# A fitted model's guesses for known or invented materials (not simulated directly)

| crystal | symmetry | case | theory | migration barrier [eV] |
|---|---|---|---|---|
| SrGaO2Cl | C2/m | O diffusion via vacancies, ion charge: -2, path: the easiest | ML-r2SCAN on a learned potential's paths | 0.59 |